# Predictions of a model fitted to DFT for possibly hypothetical materials (not simulated directly)

ML-r²SCAN run on Mg3Ni4Ga2 [C2/m] finished: Debye temperature = 379 K
ML-r2SCAN with spin–orbit coupling run on C18H12N2O2 [P-1] finished: conduction-electron spin splitting = 0 meV
ML-r²SCAN run on Li12TlCr2SiAg3O17 [P-1] finished: SOC-corrected formation energy = -1.9 eV/atom
ML-r²SCAN run on Al4Si4Ag4GeS18 [Pm] finished: bulk modulus = 33 GPa